Machine-learning estimates, not calculations

## I4/mmm Rb2CaH4(001) on R-3m YOF(0001)
estimated r2SCAN+rVV10 results
work of separation: 0.18 J/m^2

## Im-3m Nb(111) on P-6m2 TaN(10-11)
estimated r2SCAN+rVV10 results
work of separation: 4.57 J/m^2

## fcc gold(111) on a rhombohedral MgAl2Se4(0001) substrate
estimated r2SCAN+rVV10 results
remark: this method failed a lab check: work of separation
work of separation: 0.44 J/m^2

## TiSi2-type RuAl2(101) on a rhombohedral RbTbSe2(11-20) substrate
estimated r2SCAN+rVV10 results
work of separation: 1.04 J/m^2